Formula; Symmetry; Case; Theory; Result
cubic lanthanum hafnate (110)/rhombohedral RbLaSe2(10-14) heterojunction, fit 2; -; -; ML-r2SCAN+rVV10 with HSE06 band edges; conduction-band offset (La2Hf2O7 minus RbLaSe2) 1.10 eV
EuTi(PO4)2; C2/m; -; ML-r2SCAN; net magnetization 0.549 T
ZnCuAgPd3; #9; -; ML-r2SCAN; real relative permittivity (n² − k²) at 633 nm -7.6
KSmP2S6; #4; -; ML-r2SCAN; modulus of elasticity 30.9 GPa
HfGeTe4; #36; -; ML-r2SCAN+rVV10 and r2SCAN; max. thickness-shear k² 2.1 %
Zn2Ta2O7; #14; -; ML-r2SCAN; ΔHf (incl. SOC) -2.57 eV/atom
Mg2Sb2O7; #74; -; ML-r2SCAN; constant-volume specific heat capacity at 298 K 0.494 J/g·K
CoTa5S12; #12; -; ML-r2SCAN+rVV10; product of resistivity and electron mean free path along the least favourable axis 336 ×10⁻¹⁶ Ω m²
YTa3Al9; R32; -; ML-r2SCAN; absorptive part of the interband relative permittivity at 1.25 eV 27.1
Na5USe5; #12; -; ML-r2SCAN+rVV10; energy separation ΔE to the next valence band 0.056 eV
V2In3CoCl6F3; #65; -; ML-r2SCAN+U; energy separation to the next valence band of the same spin 0.038 eV
Sc2Si4O11; C2/m; -; ML-r2SCAN; vl 8.16 km s⁻¹
Mg13Al2O16; #12; -; ML-r2SCAN + spin-orbit coupling; SOC-induced spin-splitting parameter α (conduction band) 0.0000 eV Å
Sr3Si2O7; #14; at 300 kelvin; ML-r2SCAN; phonon thermal diffusivity 0.74 mm²/s
ThFe2Al9; P6/mmm; -; ML-r2SCAN; D(EF) 0.297 per eV per atom
CuPtO2; #14; -; ML-r2SCAN+U+rVV10; lowest energy among non-FM spin configurations, referenced to FM -18 meV per magnetic atom
Hf2Al2Sn; #136; -; ML-r2SCAN; product of resistivity and electron mean free path along the least favourable axis 38.7 ×10⁻¹⁶ Ω m²
Zr4Cd4Cu3AgTe12; #150; -; ML-r2SCAN+rVV10; largest local moment 0.302 Bohr magnetons
C16H28Cl2N4PdS2; #2; -; ML-r2SCAN+rVV10 shifted to the HSE06 gap; 589 nm absorption coefficient due to k-conserving transitions 0.0 per μm
Mn3Fe2Ir(AsO4)6; #1; -; ML-r2SCAN+U; average speed of sound 3.30 km s⁻¹
Cu5In3; #65; -; ML-r2SCAN; absorptive part of the interband relative permittivity at 0.5 eV 43.7
SrCdMn2O6; #121; -; ML-r2SCAN; energy span of the magnon dispersion 39 meV
LaPt5Si2; Immm; -; ML-r2SCAN; largest principal plasma frequency 4.13 eV
Y2SnMo2WO12; P63mc; at 300 K; ML-r2SCAN; median relaxation time of heat-carrying phonons 11.7 ps